{"compound": "amorphous Si32.2Ba9.1O29.4N29.4", "method": "ML-r²SCAN", "remark": "a learned potential made the glass", "DC dielectric constant": 9.2}